Estimates, from a fitted model

Each compound, then its ML-estimated high-frequency permittivity
MoWO6 5.4
Al2FeIn2S7 5.3
Gd2CuSn3Se10 8.7
Cs3O4V 2.97
Nd1.56La0.44Zr2O7 4.32
Yb0.05Lu0.95F3 (Pnma) 2.38
InCo2I3Br6 4.45
Ti0.21Ge0.79O2 4.37